ML-r²SCAN gives LaTb3Sc4O12 (Pm, no. 6) a Fröhlich polaron coupling constant for holes of 3.8.
ML-r²SCAN predicts that ScIr4ZnIn2 (P4/mmm, no. 123) has a R at λ = 633 nm of 51.6 %.
ML-r²SCAN predicts that Ca2Pd8Sn (P4/mmm, no. 123) has a λ_dip (reflectance) of 515 nm.
ML-r²SCAN gives Eu2MnZn2As2O2 (I4/mmm, no. 139) a maximum phonon wavenumber of 487 cm-1.